Rough figures, taken from calculations and perturbed at random

Compound, Space group, System, Functional, Remark, Result
3C-SiC, F-43m, B on Si's site next to a vacancy of Si, approximate HSE06, B_Si–v_Si(+1) can rearrange into a lower defect; B_Si–v_Si(0) can rearrange into a lower defect; B_Si–v_Si can rearrange into a lower defect; at or just beyond a band edge in HSE06, (0/+1) donor level above the valence band -0.3 eV
HfO2, Pca21, Si on Hf's site next to Ta on Hf's site, approximate HSE06, -, (+1/+2) double donor level above the valence band 1.13 eV
Si, -, Se(Si)-Bi(Si) associate, approximate HSE06, -, (0/+1) donor level above the valence band 0.89 eV
α-Al₂O₃, "R3̄c, rhombohedral", Hf(Al)-Ca(Al) associate, approximate HSE06, -, (+1/+2) double donor level above the valence band 0.38 eV